Estimates for ideal, clean interfaces

| Formula | Functional | Remark | Work of separation [J/m²] |
|---|---|---|---|
| ScSi(010)/RbSmS₂(101̄1) interface | surrogate r2SCAN+rVV10 | this method failed a lab check: work of separation | 0.88 |
| Mg(0001)/Co₂Al₉(101) interface | surrogate r2SCAN+rVV10 | - | 2.06 |
| Ti₅Te₄(100)/CsICl₂(101̄1) interface | surrogate r2SCAN+rVV10 | this method failed a lab check: work of separation | 1.65 |
| AlB₂(0001)/cubic ZnS(111)A interface | surrogate r2SCAN+rVV10 | this method failed a lab check: work of separation | 0.97 |
| Pm-3m TmAu(110) on Pnma BaCeO3(001) | surrogate r2SCAN+rVV10 | this method failed a lab check: work of separation | 2.12 |
| InGaSb₂(100) [zincblende (110)]/KLaO₂(0001) interface | surrogate r2SCAN+rVV10 | - | 0.31 |
| P63/mmc Co(10-11) on P6/mmm YSi2(10-11) | surrogate r2SCAN+rVV10 | - | 3.31 |
| CdP₂(110)/ScTaO₄(110) interface | surrogate r2SCAN+rVV10 | - | 0.69 |